# Learned estimates of DFT results for possibly hypothetical materials (not simulated directly)

When crystalline Ta3AlN4 on amorphous HfSiO4 with 4.5 O/nm² between them is calculated with ML-r2SCAN (remark: a learned potential made the glass; this method failed a lab check), the metal gate effective work function is 4.73 eV.

When crystalline Ti3TaC4/HfO2 is calculated with ML-r2SCAN (remark: a learned potential made the glass; this method failed a lab check), the metal gate effective work function is 4.39 eV.

We ran ML-r2SCAN on PdTa/Al2O3 (remark: a learned potential made the glass; this method failed a lab check) and found that its metal gate effective work function is 4.27 eV.

When AuBa/HfSiO4 is calculated with ML-r2SCAN (remark: a learned potential made the glass; this method failed a lab check), the metal gate effective work function is 3.64 eV.

We ran ML-r2SCAN on WMn/HfO2 (remark: a learned potential made the glass; this method failed a lab check) and found that its metal gate effective work function is 3.96 eV.

When crystalline RuHf/ZrO2, with 7 interfacial O atoms per nm² is calculated with ML-r2SCAN (remark: a learned potential made the glass; this method failed a lab check), the metal gate effective work function is 3.78 eV.

We ran ML-r2SCAN on W3Sc on amorphous ZrO2 (remark: a learned potential made the glass; this method failed a lab check) and found that its metal gate effective work function is 3.69 eV.

When La3Nb on amorphous Al2O3 is calculated with ML-r2SCAN (remark: a learned potential made the glass; this method failed a lab check), the metal gate effective work function is 3.40 eV.

When crystalline Nb3Ga/Al2O3 is calculated with ML-r2SCAN (remark: a learned potential made the glass; this method failed a lab check), the metal gate effective work function is 3.96 eV.

When Cu3Be/HfO2 is calculated with ML-r2SCAN (remark: a learned potential made the glass; this method failed a lab check), the metal gate effective work function is 3.88 eV.

When Pd3W/HfO2 is calculated with ML-r2SCAN (remark: a learned potential made the glass; this method failed a lab check), the metal gate effective work function is 4.45 eV.

We ran ML-r2SCAN on crystalline Nb3TaN4/HfO2 (remark: a learned potential made the glass; this method failed a lab check) and found that its metal gate effective work function is 3.96 eV.